# Predictions of a model fitted to DFT for real and hypothetical materials (not simulated directly)

According to ML-r2SCAN and r2SCAN+rVV10, BiSb3Te3As4S9 in P4/nbm, No. 125 has an ε(0) of 41.1. According to ML-r2SCAN, a Pd contact to ZnTe(001) has an interface energy of -0.07 J/m2. According to ML-r2SCAN+rVV10, the Bi3SbSe6 (0001) surface in R-3m, No. 166 has a VBM depth below vacuum of 5.89 eV. At the ML-HSE06+SOC level, the In0.5625Ga0.4375As0.9375P0.0625/InPSb (Sb fraction 0.4375) heterojunction (substrate: In0.65Ga0.35As(001)) (remark: this method failed a lab check) shows a conduction band offset of InP0.5625Sb0.4375 with respect to In0.5625Ga0.4375As0.9375P0.0625 of 0.34 eV. At the ML-r2SCAN level, Pt2Zn6VHf in P4mm, No. 99 shows a predicted Eg of 0.00 eV. At the ML-r2SCAN with HSE06 band edges level, Ti3Au on Ga2AsP(001) (remark: this method failed a lab check) shows an electron Schottky barrier of 0.92 eV. According to ML-r2SCANh, Ta3ZrSr4O12 in Im-3m, No. 229 has an enthalpy of formation of -3.27 eV atom⁻¹. At the ML-r2SCAN+rVV10 level, the HfGaF7 (001) surface in Pca21, No. 29 shows a VBM depth below vacuum of 10.27 eV. According to an ML model of a dielectric-dependent hybrid+SOC, the SrSn0.25Ti0.75O3/KNbO3 heterojunction (substrate: BaTiO3(001)) (remark: this method failed a lab check) has a conduction band offset of KNbO3 with respect to SrSn0.25Ti0.75O3 of -0.74 eV. According to ML-HSE06, the CeNa3Br6 (001) surface in C2, No. 5 (from the bulk band edges) has a VBM depth below vacuum of 6.79 eV. According to ML-r2SCAN, Zn5Cu6Mg in P3m1, No. 156 has a modulus of rigidity of 38.6 GPa. According to ML-PBEsol, Au16Cs3Y5H12 in P-62m, No. 189 has an electron-phonon resistivity at 300 K of 32.8 μΩ cm. At the ML-r2SCAN+U level, NiMgCs2Cl6 in P-3m1, No. 164 shows an effective mass of a hole (m*h) of 4.8 m_0. According to ML-r2SCAN, W and Hf on each other's sites in WHfO5 in C2/c (charge: 0) has a close anti-site pair energy of 2.65 eV. At the ML-r2SCAN and r2SCAN+rVV10 level, CaICl (calcium chloride iodide) in Pnma, No. 62 shows an ε(0) of 6.8. According to ML-r2SCAN with HSE06 band edges, H_O in LiB(OH)4 (lithium metaborate dihydrate) in Pbca, No. 61 (remark: further charges may be stable) has an ε(+1/0) − Ev of 4.49 eV.